K2NpPuSe4 (P2/m) was studied in ML-r²SCAN+rVV10, where its electron effective mass m* equals 8.6 m0.

Within ML-r²SCAN+rVV10 with HSE06 band edges, valentinite-structured Sb2O3(100) covered by Na(110) is found to have an n-type Schottky barrier height of 0.22 eV.

Within ML-DFT (r2SCAN), crystalline Mg3Mo on amorphous ZrO2 with 2 O/nm² between them (remark: a learned potential made the glass; this method failed a lab check) is found to have a Φm,eff of 3.51 eV.

Within ML-DFT (r2SCAN), the Zr2CrO4(PO4)2(131) surface (Cm) (from the bulk band edges) is found to have an E_vac − E_VBM of 8.27 eV.

a Nb(110) (Im-3m)/NaTmS2(10-14) (R-3m) stack was studied in ML-r²SCAN+rVV10 with HSE06 band edges (remark: this method failed a lab check; 4f levels left out), where its n-type Schottky barrier height equals 0.38 eV.

LaMgPtGe2 (I-4m2) was studied in ML-DFT (r2SCAN), where its G equals 56 GPa.

Within ML-DFT (r2SCAN), Y2Cu4SnGe3 (P-4m2) is found to have a plasma energy ħω_p of 4.56 eV.

Within ML-DFT (r2SCAN), the La2PaNbO2N4(012) surface (Pmn21) is found to have a surface formation energy of 1.28 J/m².